Predictions of a model fitted to DFT for known or invented materials (not calculations).

With ML-DFT-HSE06, we obtain for C on N's site in CaSi6N8 (Imm2) (remark: further charges may be stable) a (0/-) CTL above the VBM of 1.58 eV.
Calculations on Br on S's site in RbPt2S3 (R-3m) with ML-r2SCAN with HSE06 band edges (remark: further charges may be stable) yield a (0/-) CTL above the VBM of 1.88 eV.
Calculations on Al<sub>Sn</sub> in Sr<sub>2</sub>SnO<sub>4</sub> (I4/mmm) with ML-DFT-HSE06 (remark: further charges may be stable) yield a (0/-) CTL above the VBM of 0.90 eV.
Calculations on N<sub>O</sub> in Ba<sub>3</sub>In<sub>2</sub>(PO<sub>4</sub>)<sub>4</sub> (P2<sub>1</sub>/c) with ML-DD-RSH-CAM (remark: further charges may be stable) yield a (0/-) CTL above the VBM of 4.28 eV.
Calculations on V<sub>P</sub> in Cs<sub>2</sub>NaInP<sub>2</sub> (P2/c) with ML-r2SCAN with HSE06 band edges (remark: further charges may be stable) yield a (0/-) CTL above the VBM of 1.52 eV.
With ML-DFT-HSE06, we obtain for Sn on Sb's site in BaAgSb (P63/mmc) (remark: further charges may be stable) a (0/-) CTL above the VBM of 0.01 eV.
With ML-r2SCAN with HSE06 band edges, we obtain for V<sub>Nb</sub> in wolframite-type GaNbO<sub>4</sub> (remark: further charges may be stable) a (0/-) CTL above the VBM of 2.07 eV.
Calculations on Ni<sub>Zr</sub> in Gd<sub>2</sub>Zr<sub>2</sub>O<sub>7</sub> (Pmm2) with ML-DD-RSH-CAM (remark: further charges may be stable) yield a (0/-) CTL above the VBM of 1.66 eV.
With ML-DD-RSH-CAM, we obtain for Tm on S's site in Tm2S3 (P63/mcm) (remark: further charges may be stable; 4f levels left out) a (0/-) CTL above the VBM of 3.07 eV.
With ML-DFT-HSE06, we obtain for Ni<sub>Ga</sub> in ordered In<sub>0.25</sub>Ga<sub>0.75</sub>N (P3m1) (remark: further charges may be stable) a (0/-) CTL above the VBM of 1.01 eV.
With ML-r2SCAN with HSE06 band edges, we obtain for N<sub>O</sub> in Ba<sub>4</sub>PtTi<sub>2</sub>O<sub>10</sub> (Cmce) (remark: further charges may be stable) a (0/-) CTL above the VBM of 1.76 eV.
With ML-r2SCAN with HSE06 band edges, we obtain for Mg on Ga's site in Ga3AlN4 (P-43m) (remark: further charges may be stable) a (0/-) CTL above the VBM of 0.57 eV.
Calculations on Si on B's site in BaY2Al2B2O10 (P1) with ML-r2SCAN with HSE06 band edges (remark: further charges may be stable) yield a (0/-) CTL above the VBM of 5.22 eV.
Calculations on V<sub>Te</sub> in BaSrLi<sub>2</sub>Te<sub>2</sub>F<sub>2</sub> (P4mm) with ML-r2SCAN with HSE06 band edges (remark: further charges may be stable) yield a (0/-) CTL above the VBM of 3.17 eV.
Calculations on V<sub>Mo</sub> in Lu<sub>2</sub>(MoO<sub>3</sub>)<sub>2</sub>(MoO<sub>4</sub>) (P2<sub>1</sub>/c) with ML-DFT-HSE06 (remark: further charges may be stable) yield a (0/-) CTL above the VBM of 1.00 eV.
With ML-DFT-HSE06, we obtain for Mg<sub>Cd</sub> in ordered Cd<sub>0.5</sub>Zn<sub>0.5</sub>Te (P3m1) (remark: further charges may be stable) a (0/-) CTL above the VBM of 2.07 eV.